Estimated by a model fitted to DFT

Compound	Method	Remark	W_sep [J m-2]
cubic Ti3InN(100) on cubic YMg(110)	ML-r²SCAN+rVV10	-	2.29
cubic PdCu3(110) on cubic GaP(110)	ML-r²SCAN+rVV10	this method failed a lab check: work of separation	2.22
hexagonal Mg(10-11) on rhombohedral Ba3Nb2O8(01-12)	ML-r²SCAN+rVV10	this method failed a lab check: work of separation	0.78
hexagonal Y5Ge3(0001) on cubic Ag(100)	ML-r²SCAN+rVV10	-	2.03
cubic BaMoO3(110) on cubic PbSe(100)	ML-r²SCAN+rVV10	this method failed a lab check: work of separation	0.82
cubic YRh2(111) on monoclinic Pd7Se2(100)	ML-r²SCAN+rVV10	-	3.77
orthorhombic PdSe2(001) on tetragonal Ba2CaWO6(110)	ML-r²SCAN+rVV10	-	0.69
tetragonal Ti5Si4(001) on hexagonal Co(0001)	ML-r²SCAN+rVV10	-	3.77
Sb(0001) in contact with KBr(001)	ML-r²SCAN+rVV10	this method failed a lab check: a work of adhesion's change between two substrates	0.21
cubic GeTe(100) on hexagonal BaAgP(10-10)	ML-r²SCAN+rVV10	-	0.72
tetragonal Nb4N5(100) on hexagonal PrBr3(11-20)	ML-r²SCAN+rVV10	this method failed a lab check: work of separation	0.73
hexagonal NbB2(10-11) on orthorhombic NiB(010)	ML-r²SCAN+rVV10	-	3.15
cubic CaO(100) on cubic ThO2(111)	ML-r²SCAN+rVV10	-	0.87
tetragonal TiGa3(001) on hexagonal Ta3AlC2(0001)	ML-r²SCAN+rVV10	-	4.49
P63/mcm Ti5Si3(10-10) on Pm-3m TiTc(110)	ML-r²SCAN+rVV10	-	5.17
Fd-3m LiZn(110) on P-31m Ta2N(10-10)	ML-r²SCAN+rVV10	-	2.8
Im-3m Cr(100) on Fd-3m LuRh2(100)	ML-r²SCAN+rVV10	-	4.05
P63/mmc C(0001) on P63/m Si3N4(0001)	ML-r²SCAN+rVV10	this method failed a lab check: work of separation	0.35
hexagonal Ho(0001) on tetragonal CuAlS2(101)	ML-r²SCAN+rVV10	this method failed a lab check: work of separation	2.3
P63/mmc BN(0001) on P-3m1 Tm2O2S(0001)	ML-r²SCAN+rVV10	-	0.46
tetragonal RuO2(101) on trigonal Mg3Sb2(01-11)	ML-r²SCAN+rVV10	this method failed a lab check: work of separation	1.89
cubic Co2MnSi(111) on hexagonal Hf(10-10)	ML-r²SCAN+rVV10	-	4.57
CuPd(110) in contact with W5Si3(101)	ML-r²SCAN+rVV10	this method has passed no lab check, and failed one on pairs that react	3.89
I4/mmm NbPd3(112) on P6/mmm YSi2(10-11)	ML-r²SCAN+rVV10	-	2.99
hexagonal Lu(10-10) on cubic TiN(100)	ML-r²SCAN+rVV10	-	2.56
tetragonal Co2B(211) on tetragonal CdSnP2(101)	ML-r²SCAN+rVV10	this method failed a lab check: work of separation	2.25
cubic CsAu(100) on orthorhombic CaZrO3(001)	ML-r²SCAN+rVV10	-	0.66
R32 Ni3S2(10-11) on Fm-3m SrO(100)	ML-r²SCAN+rVV10	this method failed a lab check: work of separation	0.82
monoclinic TaSe3(001) on tetragonal MoO2(100)	ML-r²SCAN+rVV10	-	0.32
Pmmn Ag3Sn(100) on Pm-3m LaB6(111)	ML-r²SCAN+rVV10	-	1.3
cubic Pb(100) on cubic Co2MnSi(111)	ML-r²SCAN+rVV10	-	2.46
Pt3Sn(111) in contact with PbF2(111)	ML-r²SCAN+rVV10	this method failed a lab check: a work of adhesion's change between two substrates	0.73